Crystal & Space group & System & Theory & Remark & Result \\
\hline
Im-3m K(110) on C2/c Lu2SiO5(10-1), fit 2 & - & - & ML-r²SCAN+rVV10 & this method failed a lab check & ideal work of separation 0.6 J m⁻² \\
tetragonal Ca$_{3}$SnTe$_{4}$ & P4/mmm & at 300 K & ML-r²SCAN+rVV10 & - & lattice thermal conductivity without isotope scattering 3.1 W/(m·K) \\